K7LiS4O16 [I422, no. 97] | ML-DFT-r2SCAN | phonon free energy at 600 K -57 meV per atom